{"compound": "(001)-oriented tetragonal RbTlS2 surface", "space_group": "I4/mcm, tetragonal", "system": "from the bulk band edges", "method": "ML-r²SCAN", "ionization energy [eV]": 4.70}
{"compound": "(310)-oriented monoclinic Sn8BiGa15S40 surface", "space_group": "Cm, monoclinic", "method": "ML-r²SCAN", "surface energy [J/m2]": 0.36}
{"compound": "In2TeS", "space_group": "P-6m2", "system": "at 300 K", "method": "ML-r2SCAN+rVV10", "isotopically pure lattice thermal conductivity [W/(m K)]": 5.8}
{"compound": "monoclinic MnBi", "space_group": "P2/m, monoclinic", "method": "ML-r2SCAN+rVV10", "plasma frequency [eV]": 5.20}
{"compound": "monoclinic Ba3Mg3Te2Se6S3", "space_group": "P21/c, monoclinic", "method": "ML-r2SCAN and r2SCAN+rVV10", "electronic permittivity": 7.04}
{"compound": "monoclinic AgBO2", "space_group": "Cc, monoclinic", "system": "germanium-for-boron substitution", "method": "ML-HSE", "remark": "further charges may be stable", "transition level above valence band (0/-1) [eV]": 0.98}
{"compound": "(001)-oriented tetragonal Cu2ZnHfTe4 surface", "space_group": "P-42m, tetragonal", "method": "ML-r2SCAN+rVV10", "surface energy [J/m2]": 0.40}
{"compound": "tetragonal Ba24PuTi2RuO32", "space_group": "P4/mmm, tetragonal", "method": "ML-HSE", "predicted band gap [eV]": 2.13}
{"compound": "(011)-oriented orthorhombic SrB2Se4 surface", "space_group": "Cccm, orthorhombic", "system": "from the bulk band edges", "method": "ML-HSE", "ionization energy [eV]": 6.14}
{"compound": "film of Au(111) on KBr(001) (rock salt type)", "method": "ML-r2SCAN+rVV10 with HSE06 band edges", "electron barrier [eV]": 3.19}
{"compound": "cubic SiO2", "space_group": "Pm-3m, cubic", "system": "phosphorus-for-silicon substitution", "method": "an ML model of the study of a defect (r2SCAN, against HSE06's band edges)", "remark": "further charges may be stable", "defect's formation energy in mid-gap, under the growth that favours it [eV]": 0.70}
{"compound": "RaCaO2", "space_group": "R-3m", "system": "(10-14) surface, from the bulk band edges", "method": "ML-r²SCAN", "ionization energy [eV]": 3.32}
{"compound": "tetragonal Y2Ni3AuGe4", "space_group": "P-4m2, tetragonal", "method": "ML-r²SCAN", "energy of formation [eV/atom]": -0.66}
{"compound": "Tl3AgTe2", "space_group": "P21/c", "method": "ML-HSE", "predicted band gap [eV]": 0.88}
{"compound": "1L-PtS2 in contact with NbN(100)", "method": "ML-r2SCAN+rVV10 with HSE06 band edges", "remark": "this method failed a lab check", "electron barrier [eV]": 0.89}
{"compound": "orthorhombic Ca4SnBi4", "space_group": "P212121, orthorhombic", "method": "ML-HSE", "electronic permittivity": 14.8}